Properties predicted by machine learning for real and hypothetical materials

Calculations on the GaP0.25As0.75/AlP0.4375As0.5625 heterojunction (substrate: GaAs(110)) with ML-HSE06 + spin-orbit coupling (remark: this method failed a lab check) yield a CBO (AlAs0.5625P0.4375 relative to GaAs0.75P0.25) of -0.12 eV.
Calculations on FeRhSn (F-43m) with ML-r²SCAN yield an ω_p of 5.63 eV.
Calculations on Ge18Sr11Ta3 (#150) with ML-r²SCAN yield a shear modulus of 35.0 GPa.
With ML-r2SCAN+U+rVV10, we obtain for NaNi4(CO3)3(OH)3·3H2O (P63) an electron effective mass of 18.0 m_0.